Learned estimates of DFT results for real and hypothetical materials (not calculations).

Ba2MnB6O12 (space group R-3) by ML-HSE -> electronic permittivity 2.8
MnAlW2O8 (space group Pc) by ML-r2SCAN+U -> hole mass 11 m_e